| Crystal | Symmetry | System | Theory | Energy of formation [eV] |
|---|---|---|---|---|
| Ca₂Eu₂In₂La | No. 141 | neutral La-site vacancy (V(La)), in the lanthanum-rich limit | ML-DFT (r2SCAN) | 1.43 |
| Ag2GaTe3 | Cc | neutral Ga vacancy, Ga-rich | ML-DFT (r2SCAN) | 2.16 |
| RbSrB₃O₆ | No. 20 | neutral B-site vacancy (V(B)), in the boron-rich limit | ML-DFT (r2SCAN) | 8.83 |
| BiAgS₂ | No. 62 | neutral S-site vacancy (V(S)), in the sulfur-rich limit | ML-HSE06+D3 | 1.65 |
| Li₁₃Ti₁₁P₁₂ | No. 1 | neutral P-site vacancy (V(P)), in the phosphorus-rich limit | ML-DFT (PBEsol) | 4.00 |
| Mg₃MnTe₄ | No. 164 | neutral Te-site vacancy (V(Te)), in the tellurium-rich limit | ML-DFT (r2SCAN) | 3.35 |
| YMo₂N₅ | No. 14 | neutral N-site vacancy (V(N)), in the nitrogen-rich limit | ML-DFT (r2SCAN) | 0.88 |
| CaNb₂O₄ | No. 57 | neutral O-site vacancy (V(O)), in the oxygen-rich limit | ML-DFT (r2SCAN) | 5.81 |
| Cu₂TeSnS₄ | No. 82 | neutral Sn-site vacancy (V(Sn)), in the tin-rich limit | ML-DFT (r2SCAN) | 2.51 |
| TlSbPt₂O₈ | No. 12 | neutral O-site vacancy (V(O)), in the oxygen-rich limit | ML-DFT (r2SCAN) | 2.05 |
| La₂Ni₆Al | No. 164 | neutral Ni-site vacancy (V(Ni)), in the nickel-rich limit | ML-DFT (r2SCAN) | 0.59 |
| Ca₃Ir₃W₅O₂₃ | No. 164 | neutral O-site vacancy (V(O)), in the oxygen-rich limit | ML-DFT (PBEsol) | 3.24 |
| Ag₂MgSiTe₄ | No. 121 | neutral Te-site vacancy (V(Te)), in the tellurium-rich limit | ML-r2SCAN+rVV10 | 2.12 |
| HfSnO4 | Cmmm | neutral Hf vacancy, Hf-rich | ML-DFT (r2SCAN) | 16.49 |
| In₅Bi₂Te | No. 140 | neutral Te-site vacancy (V(Te)), in the tellurium-rich limit | ML-r2SCAN+rVV10 | 1.60 |
| SrB₂O₄ | No. 56 | neutral Sr-site vacancy (V(Sr)), in the strontium-rich limit | ML-DFT (r2SCAN) | 11.51 |